A fitted model's guesses (not first-principles results):

We ran ML-r2SCAN shifted to the HSE06 gap on Sr₃Mg₃In₂N₆ [Cmmm, #65] and found that its Abbe number is 10.1.
We ran ML-r2SCAN shifted to the HSE06 gap on Li₅BiO [P2₁/c, #14] and found that its Abbe number is 6.4.
When Ga2Ge2O7 [C2/c] is calculated with ML-r2SCAN shifted to the HSE06 gap, the Abbe number is 47.1.
When MgAs2O6 [P-31m] is calculated with ML-r2SCAN shifted to the HSE06 gap, the Abbe number is 57.9.
We ran ML-r2SCAN shifted to the HSE06 gap on Sr₂Y₃BeP₃F₃₀ [P2₁2₁2₁, #19] and found that its Abbe number is 118.
When O₁₃H₁₄N₂ [P1̄, #2] is calculated with ML-r2SCAN+rVV10 shifted to the HSE06 gap, the Abbe number is 61.0.
We ran ML-r2SCAN shifted to the HSE06 gap + SOC on Rb₃K₃PbBr₈ [R3̄m, #166] and found that its Abbe number is 21.4.
When RbAs₄F₁₃ [I4̄, #82] is calculated with ML-r2SCAN shifted to the HSE06 gap, the Abbe number is 50.3.
We ran ML-r2SCAN shifted to the HSE06 gap on KLi2SnH3S4 [P21/m] and found that its Abbe number is 16.0.
When CsKFe₂Br₈ [Pm, #6] is calculated with ML-r2SCAN+U+rVV10 shifted to the HSE06 gap, the Abbe number is 9.8.
We ran ML-r2SCAN+U shifted to the HSE06 gap on CsCr₂F₇ [P2/m, #10] and found that its Abbe number is 62.0.
We ran ML-r2SCAN+rVV10 shifted to the HSE06 gap on C₇H₈O₂Se₂ [P2₁/c, #14] and found that its Abbe number is 17.8.
We ran ML-r2SCAN+U shifted to the HSE06 gap on MgSrSnF₆ [P312, #149] and found that its Abbe number is 30.7.
When magnesium formate dihydrate [Pbca, #61] is calculated with ML-r2SCAN+rVV10 shifted to the HSE06 gap, the Abbe number is 69.
When ScTiVO₄ [P4₃22, #95] is calculated with ML-r2SCAN+U shifted to the HSE06 gap, the Abbe number is 7.7.
When Tl₄VCl₆ [P4/mnc, #128] is calculated with ML-r2SCAN+U+rVV10 shifted to the HSE06 gap, the Abbe number is 20.0.